Estimates, from a fitted model

# ML-estimated forbidden gap [eV]; ML-estimated low-frequency dielectric constant; ML-estimated enthalpy of formation [eV/atom]
Cu0.768Ba1.152O0.9N0.18 | 1.7, 21, -1.7
Sr4LaO(BiO3)3 | 3.2, 27, -2.4
Pd4Tb3S10 (palladium terbium sulfide) | 1.2, 16, -1.3
FeBr1.92F0.08 [P-3m1, no. 164] | 4.2, 6.0, -0.9
GdGa0.05Fe1.95BiO6 | 2.0, 42, -2.1
PICl6 | 2.7, 5.0, -0.60
Co(IO3)3 | 3.1, 9, -0.49
Ga1.51Fe0.49O3 (gallium iron oxide) | 2.8, 15, -2.1
La1.97Eu0.03O2S | 4.5, 16, -3.6
ZrAs2O6F2 | 5.2, 10, -2.3
Li2Hg3Se4 (lithium mercury selenide) | 1.2, 19, -0.61
TaZn2PrO6 (tantalum zinc praseodymium oxide) | 3.9, 26, -2.8
Ba3S4 (barium sulfide) | 2.6, 14, -2.1
C10H10S0.3Se0.7 | 2.6, 3.9, 0.08
Ag3SBr0.27I0.73 | 1.0, 15, -0.20
CsLuTe2 (cesium lutetium telluride) | 2.5, 11, -1.5
Ba3Er2(AsS4)4 [Pbcn, no. 60] | 2.4, 12, -1.2
Ba3Gd2(NbS4)4 | 1.7, 24, -1.7
Mg5BaSb2O11 | 4.4, 11, -2.7
Ag0.94Cu0.06Al3As2Se2 | 2.1, 9, -0.66
La8P2S15 | 2.6, 16, -2.1
KMgSbSe3 [Cmcm, no. 63] | 1.7, 15, -1.0
Cs2SnCl5.7Br0.3 [Fm-3m, no. 225] | 4.4, 6.2, -1.8
K9Bi10.4Gd2.6S24 (potassium bismuth gadolinium sulfide) | 1.4, 31, -1.0
CaMg1.2Zn0.8N2 (calcium magnesium zinc nitride) | 2.6, 17, -0.8
Yb0.9Tm0.1H4I3O11 | 3.4, 9, -1.1
Hg2PrGaTe5 | 0.9, 20, -0.67
ZnGd2Te4 (zinc gadolinium telluride) | 1.0, 16, -1.3
InYS3 (indium yttrium sulfide) | 2.1, 14, -1.5
Ga2Se1.13Te1.87 | 1.4, 11, -0.62
Li4.94Rb0.06AlO4 | 7.0, 7.9, -2.5
Sr2Mn2Sb2O | 0.70, 18, -1.3